The numbers that follow are not calculations or measurements: all are machine-learned estimates of what the specified method would give. Some random noise has been added.

For the Be–Ba complex (BeGe–BaSi) in zinc blende SiGe (modeled as an ordered alloy), the ML-predicted hybrid DFT (HSE06) E_bind (isolated defects minus complex) for neutral pair from neutral constituents is 1.66 eV.
If you need the binding energy E_b (neutral defects, energy cost of separating the pair) for interstitial Mo next to interstitial Pt in CaF2 (Fm-3m), ML-predicted hybrid DFT (HSE06) gives 1.1 eV.
The binding energy (neutral pair from neutral constituents, > 0 is attractive) obtained with ML-predicted hybrid DFT (HSE06) for interstitial Nb adjacent to interstitial Cl in diamond-cubic Ge is 0.40 eV.
[ML-predicted hybrid DFT (HSE06)] The association energy for neutral pair from neutral constituents (isolated defects minus complex) for interstitial Cu next to interstitial N in cubic Sc2O3 (Ia-3) is 4.1 eV.
Question: For interstitial Al next to interstitial Au in h-BN (P63/mmc), what is the binding energy (positive if they attract) (between neutral defects) in ML-predicted hybrid DFT (HSE06)? Answer: 3.41 eV.
We report the ML-predicted hybrid DFT (HSE06) binding energy (positive if they attract) (between neutral defects) for Mn at a substitutional site paired with Zr in an interstitial position in Si-I as 2.2 eV.
Within ML-predicted hybrid DFT (HSE06), the pair binding energy for neutral pair from neutral constituents (isolated defects minus complex) for a complex of an interstitial boron atom and a cadmium substitutional on gallium (Bᵢ–Cd(Ga)) in zincblende gallium antimonide (F4̄3m) comes to 1.1 eV.
The value we adopt for the ML-predicted DFT (r2SCAN) segregation energy (best interface site versus semiconductor bulk, negative values favour pile-up) of the Re/Si(111) heterointerface hosting the Pd_i defect (remark: an idealized interface) is about -1.7 eV.
Using ML-predicted hybrid DFT (HSE06), we find that the binding energy (separated minus paired, all defects neutral) for a defect pair in single-layer WSe2 with the H-on-Se substitution next to Bi at a site normally held by Se is about 1.2 eV.
In the case of one S atom in place of a host Ge atom at an interface site in the TaPd3/Ge(111) stack (remark: an idealized interface), the minimum segregation energy (interface minus semiconductor interior, at the most favourable site) from ML-predicted DFT (r2SCAN) is -2.49 eV.
For the Cd-Zr pair (Cd_Ge–Zr_Ge) in zinc-blende SiGe (atomically ordered alloy), the binding energy (positive if they attract) (between neutral defects) expected from ML-predicted hybrid DFT (HSE06) is about 1.2 eV.
Note on an interface between ZrGe (FeB type) and Si(001) containing one Co atom in an interstitial position (remark: an idealized interface): energy of segregation (dopant at the optimal interface site minus dopant in the semiconductor) with ML-predicted DFT (r2SCAN) is about -2.11 eV.
At the ML-predicted hybrid DFT (HSE06) level, the binding energy of the added interstitial for the defect in diamond-cubic Ge (Fd-3m) made by adding the Cl_i defect to a vacancy decorated with two Mg on adjacent substitutional sites (remark: all defects neutral) is about 3.1 eV.
The ML-predicted hybrid DFT (HSE06) prediction for the E_bind for neutral defects (> 0 is attractive) of Te on Se's site next to interstitial Au in zinc-blende ZnSe (F-43m) is 0.16 eV.
The best-site segregation energy (interface minus semiconductor interior) that ML-predicted DFT (r2SCAN) assigns to RhSi on Si(110) with Pt at an interstitial site at the interface (remark: an idealized interface) is -2.0 eV.
The short answer is that the ML-predicted DFT (r2SCAN) relaxed work of separation (impurity left on the energetically preferred surface) for a layer of Pb(001) on a substrate of Ti2N(111) with Mn at 0.50 monolayer coverage sandwiched between them (remark: not checked against measurements) is 2.1 J m-2.
As for PdSi on Si(110) with the vanadium interstitial at the interface (remark: an idealized interface), the segregation energy (final minus initial energy as the dopant leaves the semiconductor interior for the best interface site) with ML-predicted DFT (r2SCAN) comes out at -1.38 eV.
[ML-predicted DFT (r2SCAN)] The interfacial segregation energy (energy at the preferred interface site, taking the semiconductor interior as zero) for an extra Ag atom between lattice sites located at the Si(111)/Pt2Ge boundary (remark: an idealized interface) is about -1.9 eV.
